These calculated values have been blurred a little, so none is exact

* wurtzite GaN (P63mc), Sn on Ga's site next to interstitial N: approximate HSE06 binding energy (positive means attraction) for Fermi level at the conduction band minimum 0.43 eV
* HfZrO₄ (Pc, monoclinic), Al–W complex (Al_Hf–W_Hf), alloy in an ordered configuration: approximate HSE06 binding energy (positive means attraction) for neutral defects 3.06 eV